Estimated by a model fitted to DFT

According to ML-HSE06, a $\mathrm{Al_{Si}}$-$\mathrm{Se_{O}}$ pair in α-quartz silica in P3$_2$21 (remark: shallow levels aren't counted) has an acceptor ionization energy (0/−1) of 3.23 eV.
According to ML-predicted HSE06, a $\mathrm{N_{O}}$-$\mathrm{S_{O}}$ pair in bixbyite indium oxide in Ia$\bar{3}$ has a binding energy E$_b$ ($\mathrm{N_{O}}^{+1}$ + $\mathrm{S_{O}}^{+2}$ -> ($\mathrm{N_{O}}$–$\mathrm{S_{O}}$)$^{+3}$, > 0 is attractive) of 1.53 eV.
At the ML-estimated HSE06 level, a $\mathrm{In_{Al}}$-$\mathrm{K_{i}}$ pair in corundum (alumina) shows a binding energy E$_b$ (E$_F$ at the CBM, > 0 is attractive) of 0.95 eV.
At the ML-estimated HSE06 level, $\mathrm{Ge_{i}}$ migration in zinc-blende boron nitride (q=+2) shows a migration barrier of 2.77 eV.
At the ML-predicted r2SCAN level, B migration by the vacancy mechanism in ZrO2 in P21/c (monoclinic, on Zr's site, paired with a vacancy of Zr, charge -5) shows a migration barrier of 2.23 eV.
At the ML-r2SCAN level, $\mathrm{S_{i}}$ migration in tetragonal tin monoxide (q=0) shows a migration barrier of 0.85 eV.
According to ML-estimated HSE06, a $\mathrm{C_{O}}$-$\mathrm{Sr_{Ga}}$ pair in beta-gallium oxide in C2/m has a binding energy E$_b$ (E$_F$ at midgap, > 0 is attractive) of 1.72 eV.
According to ML-estimated HSE06, a $\mathrm{I_{Si}}$-$\mathrm{S_{C}}$ pair in 4H-silicon carbide (remark: shallow levels aren't counted) has a (+1/0) CTL above the VBM of 2.24 eV.